compound & symmetry & system & theory & remark & formation energy with Fermi level at valence band top (charge 0) [eV] \\
\hline
In$_{7}$AlAs$_{8}$ (indium aluminum arsenide) & F$\bar{4}$3m & Ga atom occupying an In lattice site, in the growth that favours it most & ML-r²SCAN+rVV10 with HSE06 band edges & further charges may be stable & 0.0 \\
LiInSnP2S & Pca21 & interstitial P, in the growth that favours it most & ML-r²SCAN+rVV10 with HSE06 band edges & further charges may be stable & 2.2 \\
sodium selenide & Fm$\bar{3}$m & C atom occupying a Se lattice site, in the growth that favours it most & ML-r²SCAN+rVV10 with HSE06 band edges & further charges may be stable & 3.6 \\
dicalcium silicate & I$\bar{4}$2d & Co atom occupying a Ca lattice site, in the growth that favours it most & ML-r²SCAN with HSE06 band edges & further charges may be stable & 0.7 \\